Machine-learning estimates, not calculations

formula	theory	remark	work of separation [J/m²]
cubic Fe(100)/tetragonal Cu2CdSnTe4(001) junction	ML-predicted r²SCAN+rVV10	this method failed a lab check: work of separation	2.03
TiN(001) on OsB2(110) (ruthenium diboride structure)	ML-predicted r²SCAN+rVV10	this method has passed no lab check, and failed one on pairs that react	2.07
Im-3m Mo(110) on Pm-3m HfIr3(100)	ML-predicted r²SCAN+rVV10	-	6.11
hexagonal YSi2(10-10)/cubic IrP3(100) junction	ML-predicted r²SCAN+rVV10	this method failed a lab check: work of separation	2.02
tetragonal MgGeAs2(100)/tetragonal CdGeAs2(100) junction	ML-predicted r²SCAN+rVV10	-	1.11
cubic ScPt(110)/tetragonal WSi2(001) junction	ML-predicted r²SCAN+rVV10	-	3.52
P6/mmm NdGa2(10-12) on Fm-3m Pb(111)	ML-predicted r²SCAN+rVV10	-	1.5
hexagonal Zr(0001)/cubic Yb(111) junction	ML-predicted r²SCAN+rVV10	-	2.26